Surrogate-model predictions

1. AuZn(111) (Pm-3m) with an IrO<sub>2</sub>(110) (P4<sub>2</sub>/mnm) overlayer: surrogate r²SCAN+rVV10 interfacial work of separation 2.28 J/m²
2. Co<sub>2</sub>Si(101) (Pnma) with a PdAs<sub>2</sub>(111) (Pa-3) overlayer: surrogate r²SCAN+rVV10 interfacial work of separation 3.07 J/m²